Surrogate-model predictions for real and hypothetical materials (not calculations):

* GeTi2(Te2S6)2 (C2): ML-DFT-r2SCAN electron effective mass 0.98 m0
* GeO (100) surface (I-4m2, No. 119): ML-r2SCAN+U IP 5.21 eV
* Ga2Al2As2O9 (Pbam), Mg on Ga's site: ML-DFT-HSE06 (remark: further charges may be stable) transition level ε(+1/0) measured from the VBM 0.08 eV
* Cu2TeBr2 (Pnma, No. 62): ML-r2SCAN+rVV10 estimated band gap 0.61 eV
* Sc2SbS (Pnma, No. 62): ML-DFT-r2SCAN shear modulus 49 GPa
* Pt2Ga3 on top of Si (100): ML-DFT-r2SCAN areal energy density of the interface 0.62 J m⁻²
* CaMgLaAl (Amm2): ML-DFT-r2SCAN B_0 35.9 GPa
* Mg(0001) on TaSi2(11−21) (C40 structure): ML-r2SCAN+rVV10 (remark: this method failed a lab check) ideal work of separation 2.00 J m⁻²
* Ga2GeS (I-42d), at 300 K: ML-DFT-r2SCAN lattice contribution to thermal conductivity in the isotopically pure limit 10.2 W/(m K)
* Mo8S3 (0001) surface (R-3m, No. 166): ML-DFT-r2SCAN surface energy 0.79 J m⁻²
* Pt3Sn on top of c-BN (110): ML-DFT-r2SCAN areal energy density of the interface 3.75 J m⁻²
* Ni2Rh3Pt (P-62m, No. 189): ML-DFT-r2SCAN estimated band gap 0.00 eV
* KLiCdCl4 (Pnnm): ML-GW (G0W0@r2SCAN) estimated band gap 6.61 eV
* amorphous gallium-barium-silicon alloy (41 at.% Ga, 23 at.% Ba and 36 at.% Si): ML-DFT-r2SCAN (remark: a learned potential made the glass) total dielectric constant (electronic + ionic) 16.8
* amorphous germanium-antimony-selenium (26 at.% Ge, 44 at.% Sb and 30 at.% Se): ML-r2SCAN+rVV10 (remark: a learned potential made the glass) density (d) 5.47 g cm⁻³
* Ca3YAs3 (P213, No. 198), Vac(As), under the most favorable growth conditions for the defect: ML-r2SCAN+rVV10 with HSE06 band edges (remark: further charges may be stable) formation energy with the Fermi level at midgap 0.82 eV
* LiCoF4 (001) surface (P21/c, No. 14), from the bulk band edges: ML-DFT-HSE06 IP 10.67 eV
* InP1−xSbx (x = 0.3125)/In0.625Al0.125Ga0.25As, (001) orientation, at the in-plane lattice constant of In0.625Ga0.375As: ML-HSE06+SOC (remark: this method failed a lab check) valence band offset E_v(first layer) − E_v(second layer) 0.34 eV
* MgZnGeO4 (Imma, No. 74): ML-DFT-r2SCAN static ε_r 9.8
* amorphous Sb72La28 oxynitride with 20% N: an ML model of a learned potential mass per unit volume 5.35 g cm⁻³
* BeH2S (C2/m, No. 12): ML-r2SCAN+rVV10 effective mass of holes 1.27 m0
* Nb2O5 (Pmmn): ML-DFT-r2SCAN effective mass of holes 2.61 m0
* Nb9Al2N8 (10-19) surface (P-6m2, No. 187): ML-DFT-r2SCAN surface energy 2.30 J m⁻²
* amorphous germanium-tellurium-selenium-sulfur (21 at.% Ge, 44 at.% Te, 18 at.% Se and 17 at.% S): ML-r2SCAN with HSE06's shift (remark: a learned potential made the glass; this method failed a lab check) estimated optical band gap (Tauc) 0.95 eV